Approximate values: calculated results with some random noise added.

Approximate r²SCAN predicts the transition level ε(+/0) measured from the VBM for a Sr atom occupying a La lattice site next to a Sr atom occupying a La lattice site (SrLa–SrLa) in hexagonal lanthana (No. 164) (remark: the host may rearrange around Sr_La–Sr_La(+1); a lower state of Sr_La–Sr_La(+1) may be missing; the host may rearrange around Sr_La–Sr_La(0)) to be -0.08 eV.
For AlAs$_{0.3125}$Sb$_{0.6875}$/In$_{0.625}$Ga$_{0.375}$As grown on InP(110), the approximate HSE06 + spin-orbit coupling band offset VBM(AlAs$_{0.3125}$Sb$_{0.6875}$) − VBM(In$_{0.625}$Ga$_{0.375}$As) is 0.15 eV.
Our approximate r²SCAN estimate of the binding energy for $\mathrm{vanadium_{Si}}^{+}$ + $\mathrm{F_{i}}^{+}$ -> ($\mathrm{vanadium_{Si}}$-$\mathrm{F_{i}}$)$^{2+}$ (positive means attraction) for a F interstitial next to a vanadium atom occupying a Si lattice site in 4H-silicon carbide is about 0.73 eV.
For a H interstitial next to a vacancy on the O sublattice ($\mathrm{H_{i}}$–$\mathrm{V_{O}}$) in sinoite (disilicon dinitride oxide) (remark: the atom fills the vacancy), the binding energy for neutral defects (positive means attraction) expected from approximate HSE is 1.46 eV.
